* Zn2OS (Pna21): ML-r2SCAN+rVV10 estimated minimum direct band gap 1.8 eV
* monoclinic Zn₃Ge₂Te₅ (Cm): ML-HSE06 estimated minimum direct band gap 1.2 eV
* tetragonal AcPO₄ (I4₁/a): ML-r2SCAN+rVV10 estimated minimum direct band gap 6.3 eV
* tetragonal Hf₂Pd₂GaAs (I-42d): ML-HSE06 estimated minimum direct band gap 0.8 eV
* CaZn2GaPb2S6 (Cm): ML-HSE06 estimated minimum direct band gap 1.7 eV
* tetragonal Ra₂CdGe₂O₇ (P-42₁m): ML-r2SCAN+U estimated minimum direct band gap 3.5 eV
* rhombohedral KTaV₂O₈ (R32): ML-HSE06 estimated minimum direct band gap 4.2 eV
* triclinic NiCoBaSe₅ (P-1): ML-r2SCAN+U+rVV10 estimated minimum direct band gap 0.5 eV
* monoclinic AgNiFe(AsO₄)₂ (P2₁/c): ML-HSE06 estimated minimum direct band gap 3.2 eV
* orthorhombic AlCoO₃ (Cmcm): ML-r2SCAN+U estimated minimum direct band gap 2.7 eV
* monoclinic CsNaThS₃O₁₂ (Cm): ML-r²SCAN estimated minimum direct band gap 5.5 eV
* CaSi2S5 (I-42d): ML-r2SCAN+rVV10 estimated minimum direct band gap 3.4 eV
* SrCaSnCl6 (P-31c): ML-r2SCAN+rVV10 estimated minimum direct band gap 4.1 eV
* monoclinic ScEuO₂Br (P2₁/m): ML-r2SCAN+rVV10 estimated minimum direct band gap 0.5 eV
* Ba2RuWO6 (P-1): ML-HSE06 estimated minimum direct band gap 1.9 eV
* AlOBr (P4/nmm): ML-r2SCAN+rVV10 estimated minimum direct band gap 5.0 eV
* O38P36 (P-1): ML-r2SCAN+rVV10 estimated minimum direct band gap 1.8 eV
* trigonal Cs₂Sr(TeO₄)(TeO₃) (P3m1): ML-HSE06 estimated minimum direct band gap 4.2 eV
* orthorhombic gallium phosphate (GaPO₄) (Pnc2): ML-r²SCAN estimated minimum direct band gap 5.2 eV
* monoclinic C₁₀H₉NS (P2₁): ML-HSE06 estimated minimum direct band gap 3.8 eV
* Sr2GeO4 (I4/mmm): ML-GW (G0W0 from r2SCAN) estimated minimum direct band gap 5.9 eV
* BaCrN2 (P21/c): ML-HSE06 estimated minimum direct band gap 1.0 eV
* Cu6MnTaSe8 (F-43m): ML-GW (G0W0 from r2SCAN) estimated minimum direct band gap 0.9 eV
* FrBaTaS4 (R-3m): ML-HSE06 estimated minimum direct band gap 3.5 eV
* monoclinic CsC₃OCl₃ (P2₁/c): ML-r²SCAN estimated minimum direct band gap 3.9 eV
* La2AuInSe5 (Cmc21): ML-r2SCAN+rVV10 estimated minimum direct band gap 0.9 eV
* monoclinic Si₂C₂Cl₅O₂F (P2₁): ML-r2SCAN+rVV10 estimated minimum direct band gap 5.1 eV
* monoclinic Rb₂Li₂ThSe₄ (C2/m): ML-r2SCAN+rVV10 estimated minimum direct band gap 2.6 eV
* CaSc2S4 (P2/m): ML-HSE06 estimated minimum direct band gap 2.1 eV
* monoclinic Na₁₆Pt₇ZrH₁₆F₆₄ (C2/m): ML-HSE06 estimated minimum direct band gap 4.4 eV
* Cs2YCdHgSe6 (C2/c): ML-r2SCAN+rVV10 estimated minimum direct band gap 1.1 eV
* rhombohedral Zr₇NiBr₁₂ (R-3): ML-r2SCAN+rVV10 estimated minimum direct band gap 0.4 eV